Machine-learning estimates, not calculations

* α-quartz GeO$_2$, diffusion of interstitial Ga, charge state -1: ML-estimated DFT-r2SCAN migration barrier 1.29 eV
* polar orthorhombic HfO$_2$, diffusion of interstitial Sc, charge state +1: estimated DFT-r2SCAN migration barrier 2.47 eV
* rhombohedral LiTaO$_3$, diffusion of interstitial As, charge state +1: ML-predicted DFT-r2SCAN migration barrier 0.99 eV
* ZrO2 (P21/c), Mo migration by the interstitial mechanism, monoclinic, charge +3: estimated DFT-r2SCAN migration barrier 2.48 eV